Estimated by a model fitted to DFT

* cassiterite (tin dioxide), defect pair of a substitutional Y impurity at the Sn site and a substitutional B impurity at the Sn site: estimated HSE06 hybrid DFT complex binding energy for B_Sn⁰ + Y_Sn⁻¹ ⇌ (B_Sn-Y_Sn)⁻¹ (> 0 is attractive) 0.92 eV
* 4H-silicon carbide, defect pair of Cl at an interstitial site and a substitutional Ti impurity at the Si site: surrogate HSE06 hybrid DFT (remark: shallow levels aren't counted) (+1/0) CTL above the VBM 2.35 eV
* hexagonal boron nitride, Ru interstitial migration, q=0: ML-estimated r2SCAN meta-GGA migration barrier 0.34 eV
* monoclinic hafnia (P21/c, No. 14), defect pair of an O self-interstitial and a substitutional Li impurity at the Hf site: ML-HSE06 hybrid DFT complex binding energy for Li_Hf⁻³ + O_i⁻² ⇌ (Li_Hf-O_i)⁻⁵ (> 0 is attractive) -0.7 eV
* ordered Hf0.5Zr0.5O2 (Pc, No. 7), defect pair of a substitutional Sc impurity at the Hf site and a substitutional Cd impurity at the Hf site, chemically ordered alloy: ML-HSE06 hybrid DFT complex binding energy for Cd_Hf⁰ + Sc_Hf⁻¹ ⇌ (Cd_Hf-Sc_Hf)⁻¹ (> 0 is attractive) 0.47 eV
* HfSiO4 (I41/amd), Ta migration by the interstitial mechanism, zircon-type, charge +3: ML-estimated r2SCAN meta-GGA migration barrier 0.61 eV
* theta-aluminum oxide, defect pair of Fe at an interstitial site and a missing O atom: ML-HSE06 hybrid DFT complex binding energy for Fermi level at the conduction band minimum (> 0 is attractive) 1.24 eV
* 2H-WSe2 (P63/mmc), interstitial Li next to interstitial W: ML-HSE06 hybrid DFT (remark: shallow levels aren't counted) (+2/+1) CTL above the VBM 0.67 eV
* CuAu-type In0.5Ga0.5As, defect pair of Ni at an interstitial site and a substitutional C impurity at the As site, chemically ordered alloy: ML-HSE06 hybrid DFT complex binding energy for Fermi level in the middle of the gap (> 0 is attractive) 0.44 eV
* gallium arsenide, defect pair of a substitutional Te impurity at the As site and a substitutional Be impurity at the Ga site: ML-estimated HSE06 hybrid DFT complex binding energy for Be_Ga⁻¹ + Te_As⁺¹ ⇌ (Be_Ga-Te_As)⁰ (> 0 is attractive) 0.48 eV
* monoclinic gallium(III) oxide, defect pair of an O self-interstitial and a Ga self-interstitial: estimated HSE06 hybrid DFT (remark: shallow levels aren't counted) (+3/+1) CTL above the VBM 1.72 eV
* zirconium silicate (I41/amd, No. 141), defect pair of a missing Zr atom and a substitutional W impurity at the Si site: estimated HSE06 hybrid DFT complex binding energy for W_Si⁰ + v_Zr⁻⁴ ⇌ (W_Si-v_Zr)⁻⁴ (> 0 is attractive) 0.69 eV
* indium phosphide, defect pair of a substitutional Zn impurity at the In site and a substitutional Ba impurity at the In site: estimated HSE06 hybrid DFT complex binding energy for Fermi level at the valence band maximum (> 0 is attractive) 0.65 eV
* beta-silicon nitride (P63/m, No. 176), defect pair of a substitutional Y impurity at the Si site and a substitutional O impurity at the N site: surrogate HSE06 hybrid DFT complex binding energy for neutral pair from neutral constituents (> 0 is attractive) 5.23 eV
* C (Fd-3m), Au migration by the vacancy mechanism, diamond-cubic, on C's site, paired with a vacancy of C, charge +1: ML-predicted r2SCAN meta-GGA migration barrier 8.33 eV
* TaN (P-6m2), Lu migration by the vacancy mechanism, WC-type, on Ta's site, paired with a vacancy of Ta: ML-predicted r2SCAN meta-GGA migration barrier 4.31 eV
* aluminum nitride, defect pair of a substitutional Y impurity at the Al site and a substitutional O impurity at the N site: estimated HSE06 hybrid DFT (remark: shallow levels aren't counted) (+1/0) CTL above the VBM 4.93 eV
* garnet YAG, Cr interstitial migration, q=0: ML-estimated HSE06 hybrid DFT migration barrier 0.68 eV
* gallium nitride, defect pair of a substitutional Si impurity at the Ga site and a substitutional K impurity at the Ga site: estimated HSE06 hybrid DFT (remark: shallow levels aren't counted) (+1/0) CTL above the VBM 0.74 eV
* magnesium oxide, defect pair of a substitutional Li impurity at the Mg site and a substitutional As impurity at the O site: ML-HSE06 hybrid DFT complex binding energy for As_O⁺¹ + Li_Mg⁻¹ ⇌ (As_O-Li_Mg)⁰ (> 0 is attractive) 1.13 eV
* alpha-quartz silica (P3221, No. 154), defect pair of a substitutional Ca impurity at the Si site and a substitutional C impurity at the O site: surrogate HSE06 hybrid DFT (remark: shallow levels aren't counted) (-3/-4) CTL above the VBM 6.95 eV
* cubic Sc2O3 (Ia-3), Al on Sc's site next to Ta on Sc's site: ML-predicted HSE06 hybrid DFT complex binding energy for Al_Sc⁰ + Ta_Sc⁻¹ ⇌ (Al_Sc-Ta_Sc)⁻¹ (> 0 is attractive) 0.24 eV
* rock-salt tantalum carbide, vacancy-assisted diffusion of substitutional Ge on Ta sites: ML-r2SCAN meta-GGA migration barrier 4.43 eV
* zinc oxide, defect pair of a substitutional Si impurity at the O site and a substitutional Al impurity at the Zn site: ML-predicted HSE06 hybrid DFT complex binding energy for Al_Zn⁺¹ + Si_O⁺⁴ ⇌ (Al_Zn-Si_O)⁺⁵ (> 0 is attractive) -1.6 eV
* rhombohedral perovskite LAO, defect pair of C at an interstitial site and a substitutional Y impurity at the La site: ML-HSE06 hybrid DFT complex binding energy for Y_La⁰ + C_i⁻¹ ⇌ (Y_La-C_i)⁻¹ (> 0 is attractive) 0.31 eV
* disilicon dinitride oxide (Cmc21, No. 36), defect pair of H at an interstitial site and a substitutional Na impurity at the Si site: ML-HSE06 hybrid DFT (remark: shallow levels aren't counted) (-1/-2) CTL above the VBM 2.36 eV
* cubic BAs (F-43m), interstitial F next to interstitial H: surrogate HSE06 hybrid DFT (remark: shallow levels aren't counted) (0/-1) CTL below the CBM 0.29 eV
* IGZO (P2/m, No. 10), defect pair of a substitutional Na impurity at the Zn site and a substitutional La impurity at the Ga site, chemically ordered alloy: surrogate HSE06 hybrid DFT complex binding energy for neutral pair from neutral constituents (> 0 is attractive) 0.36 eV
* silicon, defect pair of Na at an interstitial site and an Ag substitutional: estimated HSE06 hybrid DFT (remark: shallow levels aren't counted) (+1/0) CTL above the VBM 0.37 eV
* monoclinic zirconium dioxide (P21/c, No. 14), defect pair of K at an interstitial site and a substitutional Sr impurity at the Zr site: surrogate HSE06 hybrid DFT (remark: shallow levels aren't counted) (+1/-1) CTL below the CBM 4.04 eV
* niobium, vacancy-assisted diffusion of substitutional Re on Nb sites: ML-r2SCAN meta-GGA migration barrier 1.65 eV
* anatase titanium dioxide, defect pair of H at an interstitial site and a substitutional Ca impurity at the Ti site: ML-estimated HSE06 hybrid DFT complex binding energy for Ca_Ti⁺¹ + H_i⁺¹ ⇌ (Ca_Ti-H_i)⁺² (> 0 is attractive) 0.13 eV